Surrogate-model predictions

[ML-r2SCAN+rVV10] NiSb(101̄0)/TiGe₂(111) interface: ideal work of separation = 1.58 J m⁻²
[ML-r2SCAN+rVV10] NbSi₂(101̄0)/NiSi₂(110) interface: ideal work of separation = 2.54 J m⁻²
[ML-r2SCAN+rVV10] Fm-3m Au(111) on Pm-3m Cu3Au(100): ideal work of separation = 3.28 J m⁻²
[ML-r2SCAN+rVV10] V₈N(100)/LaLuO₃(001) interface (remark: this method failed a lab check: work of separation): ideal work of separation = 2.6 J m⁻²